Approximate values from a learned model (not simulated directly)

With ML-r2SCAN, we obtain for La3DySc4O12 (space group Pbca) an optical dielectric constant calculated with r2SCAN of 4.55.

With ML-r2SCAN, we obtain for AsON (space group I212121) an ε∞ of 3.78.